Estimates, from a fitted model

For each compound: ML-estimated highest phonon frequency [cm-1]; ML-estimated linear thermal expansivity [10⁻⁶/K]; ML-estimated shear modulus [GPa]; ML-estimated enthalpy of formation ΔH_f [eV/atom]; ML-estimated melting temperature [kelvin]
TaBiF<sub>8</sub> 720 21.1 16.4 -2.9 652
NiH<sub>4</sub>Pb<sub>2</sub>(ClO<sub>2</sub>)<sub>2</sub> 2799 19.7 16.2 -1.2 827
KCNbO 1012 12.8 55 -1.3 1731
Rb2Sb3 196 28.0 7.8 -0.40 812
Cs<sub>2</sub>LiMn(TiN)<sub>6</sub> 704 12.7 60 -1.3 1842
Cr<sub>10</sub>O<sub>29</sub> 1026 21.5 9.5 -1.5 478
SnCrO<sub>4</sub> (#52) 780 5.9 91 -2.0 1656
CeGe0.1Te1.85 (P4/nmm) 172 15.6 26.5 -1.5 1708
Mo<sub>2</sub>SF<sub>2</sub> 539 16.0 34.4 -1.6 1203
FeBr3O9 890 23.3 17.7 -0.25 577
RuSi2 488 7.2 114 -0.50 1839
Gd<sub>2</sub>TiMnSb<sub>6</sub>O<sub>15</sub> 792 9.8 34.1 -2.2 1297
BeSnAs<sub>2</sub> 548 6.4 43.4 -0.19 1218
As<sub>0.46</sub>Sb<sub>1.54</sub>O<sub>3</sub> 784 19.1 19.0 -1.4 824
LaPd1.95Pt0.05O4 (I41/a) 621 10.5 54 -1.8 1701
Gd<sub>5</sub>Sb<sub>3</sub>P 253 12.3 37.5 -1.3 2016